Estimated by a model fitted to DFT

## low quartz (SiO2), 1NN complex of a single Se atom replacing O with substitutional F on the O site
ML-HSE06 results
energy gain upon F_O(-1) + Se_O(0) → F_O–Se_O(-1): 0.93 eV

## SiC (F-43m), vacancy-mediated Hf diffusion, 3C, on C's site, paired with a vacancy of C, charge -1
ML-r2SCAN results
migration barrier: 4.76 eV

## hexagonal GeO2, complex of carbon substituting for oxygen and interstitial nitrogen
ML-HSE06 results
binding energy of the pair in charge state -1: 2.45 eV

## rutile SnO2, substitutional Fe on the Sn sublattice beside Br in place of one O atom
ML-predicted HSE06 results
binding energy (positive if they attract) (Br_O(+1) + Fe_Sn(+1) → Br_O–Fe_Sn(+2)): -0.03 eV

## hexagonal La2O3 (P-3m1), first-neighbour pair formed by C substituting for La and C substituting for La
ML-estimated HSE06 results
remark: shallow levels aren't counted
(+3/+2) level measured from the valence band maximum: 0.75 eV

## HfZrO4 (Pc), Mg on the Zr site beside Cd substituting for Zr, an ordered alloy
ML-predicted HSE06 results
remark: shallow levels aren't counted
-1/-2 thermodynamic level (from VBM): 1.36 eV

## wurtzite GaN (P63mc), K_Ga-Li_i pair
ML-predicted HSE06 results
remark: shallow levels aren't counted
0/-1 transition level relative to the CBM (downward): 2.27 eV

## zinc-blende CdTe, Ag_Cd-C_Te pair
surrogate HSE06 results
energy gain upon Ag_Cd(-1) + C_Te(0) → Ag_Cd–C_Te(-1): 0.25 eV

## polar orthorhombic HfO2, Sc-on-Hf substitution with the Cu interstitial as its nearest neighbour
ML-estimated HSE06 results
binding energy (positive if they attract) (between neutral defects): 4.93 eV

## diamond cubic Si, pair made of F at an interstitial site and vanadium at an interstitial site
ML-predicted HSE results
association energy (neutral defects, > 0 is attractive): 1.82 eV

## diamond, Sc on C's site next to interstitial C
ML-HSE06 results
remark: shallow levels aren't counted
transition level for +1/0 relative to the VBM: 1.73 eV

## InGaZnO4 (P2/m), nearest-neighbor pair of Ti replacing an In atom and a La atom occupying a Ga site, an ordered alloy
ML-HSE06 results
remark: shallow levels aren't counted
transition level below conduction band (+2/+1): 2.87 eV

## m-ZrO2, Ca atom occupying a Zr site paired with Zn replacing a Zr atom
ML-predicted HSE06 results
remark: shallow levels aren't counted
depth of the -1/-2 level below the CBM: 3.93 eV

## SnO (P4/nmm), interstitially diffusing Ti carrying total charge +4, tetragonal
estimated r2SCAN results
activation energy for migration: 1.1 eV

## wurtzite AlN, nearest-neighbour configuration of the Sb-on-Al substitution and S at a site normally held by N
ML-HSE06 results
binding energy when E_F lies at mid-gap: -1.18 eV

## θ-Al2O3, nearest-neighbour configuration of the Sc-on-Al substitution and a single Hf atom replacing Al
ML-estimated HSE06 results
remark: shallow levels aren't counted
0/-1 ionization level above the VBM: 5.55 eV